Rough figures, taken from calculations and perturbed at random.

Within approximate HSE06, the trap depth E_c − E_t (4+/2+) for substitutional F on the O site adjacent to substitutional C on the O site in m-hafnium dioxide comes to 3.10 eV.
With the approximate HSE06 functional, the trap depth E_c − E_t (2+/0) for P at a substitutional site adjacent to As at a substitutional site in cubic carbon (Fd3̄m) (remark: As_C–P_C(0) has rearranged away from the named sites; the host may rearrange around As_C–P_C(0)) works out to about 2.7 eV.
When a missing P atom adjacent to substitutional Be on the In site in indium(III) phosphide is treated with approximate HSE06, the trap depth E_c − E_t (2+/0) is 0.12 eV.
In the approximate HSE06 description of a vacancy of O next to a vacancy of O in α-quartz SiO2 (P3221) (remark: at or just beyond a band edge in HSE06), the trap depth E_c − E_t (-/2-) is about 0.07 eV.
In approximate HSE06, the trap depth E_c − E_t (0/-) associated with F on O's site next to a vacancy of Mg in MgO (Fm-3m) is 5.88 eV.
Using approximate HSE06, we find that the trap depth E_c − E_t (+/-) for a missing Ca atom adjacent to substitutional O on the F site in cubic calcium difluoride (Fm3̄m) (remark: O_F–v_Ca(+1) can rearrange into a lower defect; the host may rearrange around O_F–v_Ca(+1); the host may rearrange around O_F–v_Ca(-1); O_F–v_Ca can rearrange into a lower defect) is about 6.86 eV.
The approximate HSE06 prediction for the trap depth E_c − E_t (2+/0) of a H interstitial adjacent to substitutional Te on the As site in gallium(III) arsenide is 0.93 eV.
Next is a missing As atom adjacent to substitutional Mg on the Ga site in gallium(III) arsenide, where approximate HSE06 puts the trap depth E_c − E_t (0/-) at 0.1 eV.
The approximate HSE06 number for the trap depth E_c − E_t (+/-) of Sn on In's site next to a vacancy of Zn in InGaZnO4 (P2/m, an ordered alloy) (remark: the host may rearrange around Sn_In–v_Zn(+1); Sn_In–v_Zn can rearrange into a lower defect) is 2.54 eV.
Within the approximate PBE0 approximation, the trap depth E_c − E_t (0/2-) for a H interstitial adjacent to substitutional F on the O site in hexagonal germanium oxide (remark: F_O–H_i(-2) has rearranged away from the named sites; the host may rearrange around F_O–H_i(-2); at or just beyond a band edge in HSE06) takes the value about 0.4 eV.
Applied to a missing O atom adjacent to substitutional C on the O site in alpha-quartz silicon dioxide (remark: C_O–v_O(+2) has rearranged away from the named sites; the host may rearrange around C_O–v_O(+2); a lower state of C_O–v_O(+2) may be missing; C_O–v_O(+2) may not be converged; C_O–v_O(+1) has rearranged away from the named sites), approximate HSE06 gives the trap depth E_c − E_t (2+/+) as 6.97 eV.
With approximate HSE06, the trap depth E_c − E_t (2-/4-) for substitutional Mg on the Zr site adjacent to substitutional Ge on the Zr site in m-zirconium oxide is about 1.23 eV.
The trap depth E_c − E_t (+/0) that approximate HSE06 assigns to a H interstitial adjacent to a C interstitial in elemental silicon is 0.87 eV.
The approximate HSE06 result for the trap depth E_c − E_t (2+/+) of substitutional N on the O site in tetragonal hafnium orthosilicate (I4₁/amd) is about 6.35 eV.
At the approximate HSE06 level, the trap depth E_c − E_t (2+/+) for substitutional S on the O site adjacent to substitutional C on the O site in α-quartz silicon dioxide (P3₂21) (remark: the host may rearrange around C_O–S_O(+2)) is 5.73 eV.
In the case of substitutional Si on the In site adjacent to substitutional C on the O site in cubic indium sesquioxide (remark: the host may rearrange around C_O–Si_In(+7); C_O–Si_In(+7) may not be converged; C_O–Si_In(+5) has rearranged away from the named sites; C_O–Si_In(+5) may not be converged), the trap depth E_c − E_t (7+/5+) from approximate HSE06 is 1.79 eV.
